Surrogate-model predictions

[estimated r2SCAN+rVV10] Tm(10-10) on BaHI(001) (remark: this method failed a lab check: work of separation): work of separation = 0.61 J/m²
[estimated r2SCAN+rVV10] CuZn(110) on top of B-ended MgB2(0001) (aluminium diboride structure) (remark: this method has passed no lab check, and failed one on pairs that react): work of separation = 3.51 J/m²
[estimated r2SCAN+rVV10] Co2MnGe(110) on Ir2Si(100): work of separation = 4.04 J/m²
[estimated r2SCAN+rVV10] CuScO2(11-20) on Si(100): work of separation = 1.89 J/m²
[estimated r2SCAN+rVV10] P42/mnm MgH2(101) on P42/mnm TiO2(101): work of separation = 2.19 J/m²
[estimated r2SCAN+rVV10] Mo3Ge(100) on NaScO2(10-14) (remark: this method failed a lab check: work of separation): work of separation = 1.21 J/m²
[estimated r2SCAN+rVV10] Imma BaAg2(011) on P212121 BeO2H2(011) (remark: this method failed a lab check: work of separation): work of separation = 0.6 J/m²
[estimated r2SCAN+rVV10] Bi(0001) on Mg3Sb2(0001) (remark: this method failed a lab check: work of separation): work of separation = 0.58 J/m²